# Neural-network predictions for real and hypothetical materials (not simulated directly)

| formula | space group | functional | coefficient α of the linear-in-k spin splitting in the conduction band [eV Å] |
|---|---|---|---|
| Sr8P3NCl4 | R-3m, rhombohedral | ML-r2SCAN+SOC | 0.0000 |
| CsP2IO8 | C2/m, monoclinic | ML-r2SCAN+SOC | 0.0000 |
| K2Cd(SeO3)2 | R-3m, rhombohedral | ML-r2SCAN+SOC | 0.0000 |
| Cs2HgSiSe4 | Pmmm, orthorhombic | ML-r2SCAN+SOC | 0.0000 |
| Ge12H8BrClN2O4 | P-1, triclinic | ML-r2SCAN+SOC | 0.0000 |
| Rb2P2O5F2 | C2/c | ML-r2SCAN+SOC | 0.0000 |
| BaTe2F10 | C2/c, monoclinic | ML-r2SCAN+SOC | 0.0000 |
| Ti(NO3)4 | P21/c, monoclinic | ML-r2SCAN+SOC | 0.0000 |
| C26H10F2N4S2 | P-1, triclinic | ML-r2SCAN+SOC | 0.0000 |
| Li3IrF6 | Imma, orthorhombic | ML-r2SCAN+SOC | 0.0000 |
| CaI2·6H2O | P321, trigonal | ML-r2SCAN+SOC | 0.0832 |
| Tl3GeF5 | I4/mcm, tetragonal | ML-r2SCAN+SOC | 0.0000 |